Machine-learning estimates, not calculations

* orthorhombic calcium stannate (010)/orthorhombic strontium bismuth tantalate (100) junction: ML-r²SCAN+rVV10 work of separation W_sep 2 J m⁻²
* cubic LiAlSi (110)/monoclinic magnesium molybdate (110) junction: ML-r²SCAN+rVV10 work of separation W_sep 0.5 J m⁻²
* cubic MgAg (100)/tetragonal ditantalum silicide (112) junction: ML-r²SCAN+rVV10 work of separation W_sep 2.6 J m⁻²
* rhombohedral Pt3Te4 (0001)/titanium dioxide (101) [P42/mnm] junction: ML-r²SCAN+rVV10 (remark: this method failed a lab check: work of separation) work of separation W_sep 0.3 J m⁻²
* Fm-3m Rh(110) on Fd-3m ScNi2(110): ML-r²SCAN+rVV10 work of separation W_sep 5.3 J m⁻²
* cubic LuRh2 (100)/cubic beryllium selenide (100) junction: ML-r²SCAN+rVV10 (remark: this method failed a lab check: work of separation) work of separation W_sep 2.6 J m⁻²
* cubic potassium (110)/cubic LuRh2 (100) junction: ML-r²SCAN+rVV10 work of separation W_sep 1.3 J m⁻²
* tetragonal molybdenum monoboride (001)/cubic ruthenium aluminide (100) junction: ML-r²SCAN+rVV10 work of separation W_sep 6.7 J m⁻²